Rough figures, taken from calculations and perturbed at random.

For the EF − Ev at the interface of Ca2In on InP(001) (remark: this method failed its lab check), approximate r2SCAN with HSE06 band edges yields about 0.83 eV.
Approximate r2SCAN+rVV10 with HSE06 band edges | SrMg2As2(0001) covered by AlGaN2(100) [wurtzite (11-20)] | electron barrier from the substrate into the film | about 1.12 eV
Within the approximate r²SCAN approximation, the three-dimensional migration energy for vacancy-assisted diffusion of substitutional carbon on oxygen sites in zircon-type ZrSiO4 (2- charge state) takes the value 3.5 eV.
The rigid work of separation obtained with approximate r²SCAN for a film of HfZn on a-HfO2 (remark: a learned potential made the glass) is 3.02 J m-2.
At the approximate r²SCAN level, the change in the band discontinuities ΔEv and ΔEc (In0.5Al0.5As minus In0.5Ga0.5As) for B in place of Al, Ga or In at the interface of In0.5Al0.5As on In0.5Ga0.5As(001) (0.72×10¹⁴ per cm²) is about 0.00 eV.
The approximate r²SCAN highest TS energy among impurity hops for vacancy-assisted diffusion of substitutional titanium on indium sites in zinc-blende indium phosphide (2- charge state) is about 1.3 eV.
The approximate r²SCAN value of the upper-bound estimate of the three-dimensional migration energy barrier for Li_i diffusion in orthorhombic yttrium fluoride (1+ charge state) is 1.52 eV.
The approximate r²SCAN result for the ΔG_seg (bulk → GB) of the Ni(Sb) alloy at 600 K is -0.88 eV.
Using approximate r²SCAN, we find that the (+/0) donor level above the valence band for a substitutional germanium impurity at the silicon site neighboring a carbon self-interstitial in 4H-silicon carbide is about 1.1 eV.
For the unrelaxed W_sep for monolayer ZrNCl on NiSi2(111), the approximate r2SCAN+rVV10 value is 0.7 J m-2.
Checked the approximate r²SCAN metastable (2+/+) double donor level above the valence band for S on O's site next to a vacancy of O in α-quartz SiO2 (P3221) (remark: S_O–v_O(+2) has rearranged away from the named sites; S_O–v_O(+2) may not be converged) and got 2.50 eV.
With exchange and correlation described by approximate r²SCAN, the ΔG_seg (bulk → GB) for the Ag(Ni) alloy at 800 K is -0.30 eV.
For a system consisting of Fm-3m HoN(100) on P3221 CaIr2P2(10-10) (remark: 4f levels left out), the approximate r2SCAN+rVV10 with HSE06 band edges electron barrier from the substrate into the film is -0.25 eV.
In the approximate r²SCAN description of substitutional germanium neighboring substitutional selenium in diamond cubic silicon (Fd-3m, cubic), the lowest energy found relative to the nearest-neighbour configuration for defects 3.85 Å apart in charge state +2 is about 0.2 eV.
